Approximate values: calculated results with some random noise added.

As for a Li_Zn-Ga_Zn pair in InGaZnO4 (indium gallium zinc oxide) (P2/m, chemically ordered alloy), the lowest energy found relative to the nearest pair (charge 0, 4.61 Å apart) with approximate r2SCAN comes out at about -0.26 eV.
Using approximate r2SCAN, we find that the lowest energy found relative to the nearest pair (charge +2, 3.58 Å apart) for a Hf_Al-F_O pair in theta-Al2O3 (C2/m) is about -0.65 eV.
If approximate r2SCAN is used for N on O's site next to Y on Zr's site in ZrSiO4 (I41/amd), the resulting lowest energy found relative to the nearest pair (charge -2, 4.25 Å apart) is -0.44 eV.
The approximate r2SCAN functional places the lowest energy found relative to the nearest pair (charge -1, 4.61 Å apart) for F on S's site next to Ti on Mo's site in 2H-MoS2 (P63/mmc) at 1.2 eV.
